Values estimated by a neural network for known or invented materials.

We ran ML-HSE06 with spin–orbit coupling on the interface of Hg0.5625Zn0.4375Te with In0.25Al0.75P grown on CdTe(001) (remark: this method failed a lab check) and found that its VBM of Hg0.5625Zn0.4375Te relative to In0.25Al0.75P is 0.29 eV.